All values below are estimates from a machine-learned model of what the named method would give, not calculations or measurements. Some random noise has been added.

Result for the Al(111)-on-MgB-terminated aluminium diboride-structured MgB2(10-14) interface carrying an amount of chlorine equivalent to 0.81 ML (remark: this method has passed no lab check, and failed one on pairs that react), ML-predicted r²SCAN+rVV10 level, film-substrate work of separation (including relaxation, with the impurity remaining on the surface where it is more stable): 1.71 J m-2.
If you need the interfacial work of separation (both surfaces relaxed, impurity retained by the one that binds it more strongly) for the Pt(111)/spinel-structured MgGa2O4(001) stack with 4.3e14 oxygen atoms per square centimetre between the layers (remark: not checked against measurements), ML-predicted r²SCAN gives 0.3 J m-2.
This section concerns Pt3Sn(111) on O-terminated delafossite-structured PdCoO2(0001) with 1.1e15 atoms/cm² of sulfur where the two meet (remark: this method has passed no lab check, and failed one on pairs that react), whose work of separation (relaxed, with the impurity staying on whichever surface gives the lower energy) in ML-predicted r²SCAN+rVV10 is 0.45 J m-2.
Density functional theory with ML-predicted r²SCAN+rVV10 puts the work of separation after relaxation for a layer of Bi(0001) on a substrate of calcium hexaboride-structured YB6(111) with 2.14 ML of boron sandwiched between them (remark: this method has passed no lab check, and failed one on pairs that react) at 0.7 J m-2.
The ML-predicted r²SCAN+rVV10 number for the work of separation of B-terminated CuAl2-structured W2B(001) coated with Ca(111), with hydrogen at 1 monolayer coverage at the boundary (remark: this method has passed no lab check, and failed one on pairs that react) is 1.8 J m-2.
For Ni(001) deposited over 11.0 hydrogen atoms per square nanometre on In2O3(110) (bixbyite type) (remark: this method failed a lab check: a work of adhesion's change between two substrates), the interfacial work of separation expected from ML-predicted r²SCAN+rVV10 is 1.61 J m-2.
The ML-predicted r²SCAN result for the interfacial work of separation of the In(101)/rock salt-structured SrO(001) interface after the addition of a sheet density of 1.3e15 carbon atoms per cm² (remark: not checked against measurements) is about 0.36 J m-2.
Our ML-predicted r²SCAN estimate of the interfacial work of separation (both surfaces relaxed, impurity retained by the one that binds it more strongly) for W-terminated tungsten carbide-structured WC(0001) coated with Sn(100), with an amount of magnesium equivalent to 1 ML at the boundary (remark: not checked against measurements) is about 1.7 J m-2.
As for an interface holding 1.2e15 chlorine atoms per square centimetre between Tl(0001) and ζ-Fe2N-structured W2C(111) (remark: this method has passed no lab check, and failed one on pairs that react), the relaxed work of adhesion with ML-predicted r²SCAN+rVV10 comes out at about 1.1 J m-2.
Within the ML-predicted r²SCAN approximation, the work of separation after relaxation for Bi(0001) on anti-rutile-structured Ti2N(111) with 1.2e15 atoms/cm² of chromium between them (remark: not checked against measurements) takes the value about 2.4 J m-2.
For Al(111) on CrB-structured VB(101) with an amount of nitrogen equivalent to 0.15 ML between them (remark: not checked against measurements), the relaxed interfacial work of separation at the ML-predicted r²SCAN level of theory is 2.6 J m-2.
